Approximate values: calculated results with some random noise added.

The approximate DFT (r2SCAN) number for the minimum computed energy of the pair at 4.57 Å relative to the pair at its shortest separation (total charge +3) of F on O's site next to Sn on Zn's site in wurtzite ZnO (P63mc) is -0.51 eV.
The approximate DFT (r2SCAN) number for the migration barrier in all three dimensions of interstitial Ge diffusion in GaAs (net charge 0) is about 0.58 eV.
Based on approximate DFT (r2SCAN), the metastable (-1/-2) charge transition level above the VBM for Nb on the Ti site next to the Ti vacancy in anatase TiO2 (I41/amd) is estimated at about 1.72 eV.
Based on approximate hybrid DFT (HSE06), the solute partitioning energy from germanium into Si0.5Ge0.5 for Be in place of Ge or Si at the interface of Si0.5Ge0.5 on Ge(001) (1.55×10¹⁴ per cm²) (remark: the alloy is an ordered stand-in) is estimated at about 0.5 eV.
Entry for Mg in Ni at 600 K: approximate DFT (r2SCAN) segregation energy at the most favorable site = -0.72 eV.
Evaluating the barrier height for electrons going from In0.25Al0.75As0.4375P0.5625 to Al0.875Ga0.125As for the interface of In0.25Al0.75As0.4375P0.5625 with Ga0.125Al0.875As (substrate: GaAs(001)) with approximate HSE06 + SOC gives 0.3 eV.
